{"formula": "Bi2MnO3F2", "sg": "Cccm, orthorhombic", "case": "(110) slab, from the bulk band edges", "xc": "ML-r2SCAN+U", "ionization energy [eV]": 4.56}
{"formula": "ErCu3Fe4O12", "sg": "Im-3", "case": "(301) surface, from the bulk band edges", "xc": "ML-r2SCAN+U", "remark": "4f levels left out", "ionization energy [eV]": 6.62}
{"formula": "C4H10N12O2", "sg": "Cc, monoclinic", "case": "(100) slab, from the bulk band edges", "xc": "ML-r2SCAN+rVV10", "ionization energy [eV]": 6.30}
{"formula": "Li2MnSnS4", "sg": "Pmn21, orthorhombic", "case": "(110) slab, from the bulk band edges", "xc": "ML-r2SCAN+U", "ionization energy [eV]": 5.93}
{"formula": "Rb2MgCl4", "sg": "Pnma", "case": "(001) surface, from the bulk band edges", "xc": "ML-r2SCAN+rVV10", "ionization energy [eV]": 6.87}
{"formula": "CuTiO3", "sg": "R-3, rhombohedral", "case": "(0001) slab, from the bulk band edges", "xc": "ML-hybrid DFT (HSE06)", "ionization energy [eV]": 6.84}
{"formula": "NaWSbO6", "sg": "Pbcn, orthorhombic", "case": "(010) slab, from the bulk band edges", "xc": "ML-hybrid DFT (HSE06)", "ionization energy [eV]": 8.23}
{"formula": "GaNb3O9", "sg": "C2, monoclinic", "case": "(110) slab, from the bulk band edges", "xc": "ML-DFT (r2SCAN)", "ionization energy [eV]": 8.48}
{"formula": "Ca2VN3", "sg": "C2/c", "case": "(001) surface, from the bulk band edges", "xc": "ML-DFT (r2SCAN)", "ionization energy [eV]": 4.63}
{"formula": "C12H16K2MgN12O16", "sg": "C2/m, monoclinic", "case": "(10-1) slab, from the bulk band edges", "xc": "ML-hybrid DFT (HSE06)", "ionization energy [eV]": 7.46}
{"formula": "Rb2KInF6", "sg": "Fm-3m, cubic", "case": "(331) slab, from the bulk band edges", "xc": "ML-DFT (r2SCAN)", "ionization energy [eV]": 7.56}
{"formula": "CsUVO6", "sg": "P21/c", "case": "(001) surface, from the bulk band edges", "xc": "ML-DFT (r2SCAN)", "ionization energy [eV]": 6.26}